- K2CeBr6 in C2/m: ML-DFT (r2SCAN) r²SCAN energy gap without spin-orbit interaction 1.5 eV